Surrogate-model predictions for possibly hypothetical materials (not first-principles results):

formula, space group, method, adsorption energy of S by r2SCAN [eV]
MnLa3(0001), "P63/mmc, No. 194", ML-r2SCAN, -3.7